# Machine-learning estimates for materials that may not exist (not calculations)

ML-HSE run on SrLaCuSe3 (space group Pnma) finished: predicted electronic band gap = 1.90 eV